Estimated by a model fitted to DFT

We ran ML-predicted HSE06 on a Be–Ag defect pair (Be_Ti–Ag_Ti) in anatase (titanium dioxide) (remark: shallow levels aren't counted) and found that its donor level (0/1+) above E_v is 0.79 eV.
We ran ML-estimated HSE06 on a Sn–Mg defect pair (Sn_Al–Mg_Al) in α-alumina (space group R-3c) (remark: shallow levels aren't counted) and found that its transition level (2−/0) above E_v is 6.26 eV.
We ran ML-estimated HSE06 on a vacancy–W defect pair (V_O–W_Hf) in HZO (space group Pc) (an ordered alloy) (remark: shallow levels aren't counted) and found that its double donor level (1+/2+) above E_v is 3.49 eV.
We ran ML-estimated HSE06 on a C–Si defect pair (C_i–Si_O) in bixbyite scandium oxide (remark: shallow levels aren't counted) and found that its transition level (4−/2−) above E_v is 5.2 eV.
We ran ML-estimated HSE06 on a P–Ag defect pair (P_Si–Ag_Si) in sinoite (disilicon dinitride oxide) (remark: shallow levels aren't counted) and found that its transition level (4−/2−) above E_v is 6.19 eV.
We ran ML-HSE06 on a Ni–Li defect pair (Ni_Al–Li_Al) in w-aluminum nitride (remark: shallow levels aren't counted) and found that its triple acceptor level (3−/2−) above E_v is 2.76 eV.
When Ca on Zn's site next to Cu on Zn's site in zinc-blende ZnS (space group F-43m) is calculated with estimated HSE06 (remark: shallow levels aren't counted), the donor level (0/1+) above E_v is 0.11 eV.
We ran ML-estimated HSE06 on a S–C defect pair (S_O–C_O) in monoclinic zirconia (space group P2_1/c) (remark: shallow levels aren't counted) and found that its transition level (6+/8+) above E_v is 0.91 eV.
We ran ML-predicted HSE06 on a Ni–Y defect pair (Ni_i–Y_Mg) in magnesium oxide (space group Fm-3m) (remark: shallow levels aren't counted) and found that its triple donor level (2+/3+) above E_v is 1.69 eV.
When a Zr–As defect pair (Zr_Hf–As_O) in polar orthorhombic hafnium oxide (space group Pca2_1) is calculated with ML-estimated HSE06 (remark: shallow levels aren't counted), the transition level (5+/7+) above E_v is 0.96 eV.
We ran ML-estimated HSE06 on Cl on O's site next to interstitial Fe in rutile SnO2 (space group P42/mnm) (remark: shallow levels aren't counted) and found that its triple donor level (2+/3+) above E_v is 1.5 eV.
We ran surrogate HSE06 on Be on In's site next to Sc on In's site in bixbyite In2O3 (space group Ia-3) (remark: shallow levels aren't counted) and found that its double donor level (1+/2+) above E_v is 0.46 eV.
When a N–Si defect pair (N_i–Si_Ga) in monoclinic gallium oxide is calculated with ML-predicted HSE06 (remark: shallow levels aren't counted), the triple donor level (2+/3+) above E_v is 0.94 eV.
We ran surrogate HSE06 on Ca on La's site next to Y on Al's site in rhombohedral LaAlO3 (space group R-3c) (remark: shallow levels aren't counted) and found that its acceptor level (1−/0) above E_v is 0.56 eV.
When Fe on Ga's site next to P on Ga's site in zinc-blende GaAs (space group F-43m) is calculated with ML-predicted HSE06 (remark: shallow levels aren't counted), the donor level (0/1+) above E_v is 1.12 eV.
When a P–Fe defect pair (P_La–Fe_La) in A-lanthanum oxide is calculated with ML-HSE06 (remark: shallow levels aren't counted), the transition level (5−/4−) above E_v is 4.95 eV.